Estimates, from a fitted model

# ML-estimated formation enthalpy per atom [eV/atom]; ML-estimated T_m [K]; ML-estimated Debye temperature [kelvin]; ML-estimated thermal conductivity [W/(m K)]
Y3Sb2F19: -3.3 852 320 1.92
ScCoPb5: -0.15 824 140 13.4
Ba2Yb: -0.06 962 110 3.49
CsTbZr2F12: -4.0 1067 250 1.27
Mo0.9Cr0.1Si2.067: -0.42 2100 740 12.8
LiGdF4: -4.0 1156 360 4.30
SrY2CuO5: -3.1 2218 450 2.77
SnTi2O6: -2.8 1929 680 10.4
RbAs3: -0.28 757 150 1.17
Tl2MoF6: -2.3 765 160 1.11
CsReS4 [I41/a]: -0.71 897 140 1.42
FeRe: -0.01 2217 430 36.3
Cs2LuAgCl6: -2.2 983 170 0.52
RhBiI6: -0.38 723 110 0.475
Rb2BaTa2O7: -3.0 1709 350 1.66
TiMg1.1Zn1.9: -0.20 1163 370 38.3